Estimates for ideal, clean interfaces

According to estimated r2SCAN+rVV10, Y(0001) on Li-ended LiAlO2(101) (γ-LiAlO2 structure) (remark: this method failed a lab check: a work of adhesion's change between two substrates) has a work of separation of 1 J/m².

According to estimated r2SCAN+rVV10, tetragonal Ta2B (001) on cubic ScAs (100) has a work of separation of 2.49 J/m².

According to estimated r2SCAN+rVV10, B2 HoRh (110) on bcc Mo (100) has a work of separation of 3.63 J/m².

According to estimated r2SCAN+rVV10, cubic Cs2TeBr6 (100) on tetragonal InGaP2 (001) [zincblende (100)] has a work of separation of 0.23 J/m².